According to ML-HSE06, Ra3Y4O9 (space group R32) has a predicted VBM–CBM gap of 4.7 eV. According to ML-HSE06, a native cadmium interstitial in Cd2ZnTe3 (space group Cc) (remark: further charges may be stable) has a trap level Et − Ev (0/+) of 1.5 eV. At the ML-r2SCAN+rVV10 level, a two-layer Cr(OH)2 slab (remark: this method failed a lab check) shows an energy per unit area required to separate the layers of 0.70 J m-2. At the ML-r²SCAN level, a (001) slab of BaBi3O4SeI (space group P4/nmm) (from the bulk band edges) shows a VBM depth below vacuum of 5.7 eV. At the ML-r²SCAN level, a (100) slab of LaSc2N3 (space group Pm) shows a VBM depth below vacuum of 2.9 eV. According to ML-r²SCAN, amorphous Fe85P10Zr5 alloy (remark: a learned potential made the glass; the modulus is about 15% above a fully relaxed glass's) has a Young's modulus of 141 GPa. At the ML-DD-RSH-CAM level, a germanium substitutional on antimony in BaSb2B2O7 (space group R32) (remark: further charges may be stable) shows a trap level Et − Ev (-/0) of 2.4 eV. According to ML-HSE06, Tl2BeSnTe4 (space group I-42m) has an ε∞ of 11.